Neural-network predictions (not first-principles results):

| Formula | Symmetry | Functional | Daylight through a 10 nm film [%] |
|---|---|---|---|
| RuMo3V4 | No. 123 | ML-DFT (r2SCAN) | 13.8 |
| SmRh2B2N | I4/mmm | ML-DFT (r2SCAN) | 26.4 |
| IrRh3Y2 | No. 166 | ML-DFT (r2SCAN) | 16.0 |
| NbAu2Ti2 | No. 127 | ML-DFT (r2SCAN) | 20.7 |
| Rh3Pd3Ga4Ba4 | No. 63 | ML-DFT (r2SCAN) | 31.1 |
| InTiBa2 | No. 29 | ML-DFT (r2SCAN) | 31.5 |
| PdNiCaLa | No. 38 | ML-DFT (r2SCAN) | 27.6 |
| Zn6Cu7Pd4Rh7 | I4/mmm | ML-DFT (r2SCAN) | 24.9 |
| Y6SbP3S2 | C2/m | ML-DFT (r2SCAN) | 57.0 |
| GaMg2Ni4 | No. 8 | ML-DFT (r2SCAN) | 31.2 |
| NiV2AlNb3 | No. 10 | ML-DFT (r2SCAN) | 17.0 |
| Ti2Ir2Cu2TaAl | P-4m2 | ML-DFT (r2SCAN) | 22.8 |
| Sn10Y6Nd4Ba10Se5 | No. 139 | ML-DFT (r2SCAN) | 37.6 |
| Sn4Zn4Sr3 | No. 71 | ML-DFT (r2SCAN) | 17.8 |
| InIrMg | No. 62 | ML-DFT (r2SCAN) | 29.3 |
| Hf2Pd2Ga3 | C2/m | ML-DFT (r2SCAN) | 24.0 |
| Ru2Tm2Ca | No. 107 | ML-DFT (r2SCAN) | 34.3 |
| SrHf2Bi2In2 | R-3m | ML-DFT (r2SCAN) | 26.6 |
| Mg3Ga4Y2 | No. 64 | ML-DFT (r2SCAN) | 20.1 |
| Zr4PC2 | Cmcm | ML-DFT (r2SCAN) | 32.2 |
| CaSi4Ni17As2 | No. 160 | ML-DFT (r2SCAN) | 25.8 |
| Ni2ZnSb2 | No. 15 | ML-DFT (r2SCAN) | 25.0 |
| Gd3AuMg2 | Pmma | ML-DFT (r2SCAN) | 30.1 |
| Ti4CaSr3 | No. 123 | ML-DFT (r2SCAN) | 35.8 |
| Au3Cr | No. 221 | ML-DFT (r2SCAN) | 32.3 |
| Ag2Ir2Sc | No. 127 | ML-DFT (r2SCAN) | 17.2 |
| Ag3LaSb2 | No. 51 | ML-r2SCAN+rVV10 | 19.0 |
| IrRuMnMg | No. 216 | ML-DFT (r2SCAN) | 19.7 |
| Nb3Cr | No. 221 | ML-DFT (r2SCAN) | 16.1 |
| ThPt5Si | P4/mmm | ML-DFT (r2SCAN) | 16.3 |
| SmAl2B2Si | C2/m | ML-DFT (r2SCAN) | 21.7 |
| Co4NiCuSe8 | No. 216 | ML-DFT (r2SCAN) | 28.5 |